Surrogate-model predictions for known or invented materials (not simulated directly)

formula & space group & system & functional & remark & result \\
\hline
Ba$_{2}$Sn$_{3}$O$_{8}$ & C2/m & point defect $\mathrm{Pm_{Ba}}$ & ML-r²SCAN with HSE06 band edges & further charges may be stable; 4f levels left out & (0/−) acceptor level above the valence band 3.89 eV \\
Ce$_{2}$Te$_{5}$ & Cmcm & (010) facet & ML-r2SCAN & - & surface energy per unit area 0.10 J/m² \\
Ge$_{3}$MoN$_{4}$ & P$\bar{1}$ & neutral point defect $\mathrm{V_{N}}$, N-rich & ML-r2SCAN & - & formation energy E$_{f}$ 1.77 eV \\
P42/mnm TaO2(100) on F-43m YNiBi(110) & - & - & ML-r²SCAN+rVV10 with HSE06 band edges & this method failed a lab check & n-SBH 0.22 eV \\
Sr4InP & P4/mmm & - & ML-r²SCAN, from the Fermi surface & - & average plasma frequency ω$_{p}$ 1.51 eV \\
cubic YPd$_{3}$(111) on cubic BaO(100) & - & - & ML-r²SCAN+rVV10 with HSE06 band edges & this method failed a lab check & n-SBH 0.28 eV \\
Sr$_{6}$CaHf(BO$_{3}$)$_{6}$ & R$\bar{3}$ & point defect $\mathrm{Al_{B}}$ & ML-r²SCAN with HSE06 band edges & further charges may be stable & (+/0) donor level above the valence band 0.88 eV \\
BaSrTe2N4O2 & Pna21 & - & ML-r²SCANh & - & ε$_{∞}$ 4.33 \\
Mn$_{3}$CrN$_{2}$ & P6$_{3}$/mmc & neutral point defect $\mathrm{V_{N}}$, N-rich & ML-r2SCAN & - & formation energy E$_{f}$ 1.43 eV \\
CaSc$_{4}$Pd$_{5}$ & P4/mmm & (001) facet & an ML model of the study of adsorption in HSE06 (starting from r²SCAN's structures) & - & adsorption energy E$_{ads}$ of O at the HSE06 level -1.80 eV \\
GaPSe$_{2}$S$_{2}$ & C2 & point defect $\mathrm{V_{Ga}}$ & ML-HSE06 & further charges may be stable & (0/−) acceptor level above the valence band 0.83 eV \\
CuRhIn & P-421m & neutral Cu vacancy, Cu-rich & ML-r2SCAN & - & formation energy E$_{f}$ 0.64 eV \\
CeTl$_2$RbCl$_6$ & P2$_1$/c, No. 14 & - & ML-r²SCAN+U & - & formation energy per atom -2.03 eV atom⁻¹ \\
Fm-3m Pt(110) on Pnma Cd2GeAs4(100) & - & - & ML-r²SCAN+rVV10 with HSE06 band edges & this method failed a lab check & n-SBH 0.53 eV \\
In0.625Al0.375P/Si0.5Ge0.5 on GaAs(110) & - & - & ML-HSE06 + SOC & this method failed a lab check & CBO (Si$_{0.5}$Ge$_{0.5}$ relative to In$_{0.625}$Al$_{0.375}$P) -0.27 eV \\
C10H10CaF4Sb2 & P2/m & - & ML-r²SCAN+rVV10 & - & hole effective mass 1.85 m₀ \\